# Predictions of a model fitted to DFT for known or invented materials

Within ML-r²SCAN, amorphous Ta52As48 oxide (remark: a learned potential made the glass) is found to have an estimated band gap including tail states of 3.56 eV.